Estimated by a model fitted to DFT

Within surrogate HSE06, the 0 state of Ta on the C site paired with a C vacancy in SiC (space group P63mc) (4H) is found to have a migration barrier of 5.01 eV. The Ni interstitial immediately neighbouring the O interstitial in o-HfO2 (space group Pca21) was studied in estimated HSE06, where its binding energy (positive if they attract) (Ni_i(+2) + O_i(-2) → Ni_i–O_i(0)) equals 1.29 eV.